Estimates for ideal, clean interfaces

Bi(0001) bonded to VN(001) was studied in ML-r²SCAN+rVV10 (remark: this method has passed no lab check, and failed one on pairs that react), where its ideal work of separation (W_sep) equals 0.73 J/m2.